Surrogate-model predictions

At the surrogate r2SCAN+rVV10 level, Im-3m Ta(111) on Pm-3m ThRh3(100) shows a work of separation of 5.98 J/m². According to surrogate r2SCAN+rVV10, P63/mmc Ho(10-10) on P4/mmm CuAu(110) has a work of separation of 3.33 J/m². According to surrogate r2SCAN+rVV10, the V2C(010)/Mg(0001) interface has a work of separation of 2.6 J/m². At the surrogate r2SCAN+rVV10 level, P-421c Pd4S(100) on P4/mmm MnPd(101) shows a work of separation of 3.34 J/m². According to surrogate r2SCAN+rVV10, the TiB(210)/NbB2(10-11) interface has a work of separation of 3.79 J/m². At the surrogate r2SCAN+rVV10 level, Rh(001) on Ta2C(01−11) (anti-CdI2 structure) (remark: this method has passed no lab check, and failed one on pairs that react) shows a work of separation of 5.08 J/m². At the surrogate r2SCAN+rVV10 level, the MgTa2O6(100)/tetragonal BaTiO3(100) interface shows a work of separation of 1.04 J/m². At the surrogate r2SCAN+rVV10 level, the CaMnO3(010)/Rb2TeCl6(100) interface shows a work of separation of 0.49 J/m². According to surrogate r2SCAN+rVV10, the TiSb2(110)/FeAl3Si2(100) interface has a work of separation of 2.22 J/m². At the surrogate r2SCAN+rVV10 level, the Cu2ZnSnS4(001)/cubic PbTiO3(100) interface shows a work of separation of 1.19 J/m². According to surrogate r2SCAN+rVV10, the PdHg(110)/Bi2Se3O10(11-1) interface (remark: this method failed a lab check: work of separation) has a work of separation of 0.53 J/m². According to surrogate r2SCAN+rVV10, the K3AuO(110)/LiZnN(110) interface has a work of separation of 0.96 J/m².